Surrogate-model predictions

compound & system & functional & remark & ε(+1/-1) above the valence band maximum [eV] \\
\hline
hexagonal GaN & O at an interstitial site and Ge substituting for Ga side by side & estimated HSE06 & shallow levels aren't counted & 2.19 \\